Estimated by a model fitted to DFT

ML-estimated r2SCAN+rVV10 predicts that LaSb(100) (Fm3̄m) with a Ti₂AlN(0001) (P6₃/mmc) overlayer has a work of separation of 2.38 J/m².